ML-r²SCAN predicts that cubic Rh3Bi3Zn2Ti4Mg3 [F-43m] has a bulk modulus under hydrostatic loading of 107 GPa.

ML-r2SCAN+U+rVV10 predicts that orthorhombic RhCu2O2F [Pmc2_1] has a bulk modulus under hydrostatic loading of 80 GPa.

ML-r2SCAN+rVV10 gives Al8Se7SF8 [P-1] a bulk modulus under hydrostatic loading of 34 GPa.

ML-r²SCAN gives orthorhombic Sn4ON3 [Cmmm] a bulk modulus under hydrostatic loading of 132 GPa.